Approximate values from a learned model for real and hypothetical materials (not first-principles results):

Compound  Symmetry  Case  Theory  Remark  Result
1L SnS$_{2}$ contacted by Cu(110)  -  -  ML-r2SCAN+rVV10  -  rigid work of separation 4.36 J/m2
CaGaFeGe$_{2}$  P3m1, trigonal  -  ML-r2SCAN meta-GGA  -  estimated band gap 0.00 eV
InGaO$_{3}$  P6$_{3}$/mmc, hexagonal  Ge$_{\mathrm{In}}$ center, at the allowed chemical potentials that minimize its formation energy  ML-r2SCAN with HSE06 band edges  further charges may be stable  defect formation energy E^f for a mid-gap Fermi level -0.84 eV
MgSO$_{4}$  P-1, triclinic  -  ML-r2SCAN meta-GGA  -  static k value 5.69
ordered AgI$_{0.25}$Br$_{0.5}$Cl$_{0.25}$  Pmn2$_{1}$, orthorhombic  -  ML-r2SCAN+rVV10  -  m$_{h}$ 1.26 m_e
a-Si$_{0.23}$S$_{0.77}$  -  -  ML-r2SCAN+D3  a learned potential made the glass  energy of formation (E$_{form}$) -0.43 eV atom⁻¹
a-La$_{0.91}$Al$_{0.09}$O$_{1.5}$  -  -  ML-r2SCAN with HSE06's shift  a learned potential made the glass; this method failed a lab check  estimated Tauc-plot optical bandgap 4.98 eV
Ga$_{0.8125}$In$_{0.1875}$As/AlP$_{0.625}$As$_{0.375}$ on Si$_{0.21875}$Ge$_{0.78125}$(110)  -  -  ML-HSE06 with spin–orbit coupling  this method failed a lab check  E$_{v}$(In$_{0.1875}$Ga$_{0.8125}$As) - E$_{v}$(AlAs$_{0.375}$P$_{0.625}$) 0.96 eV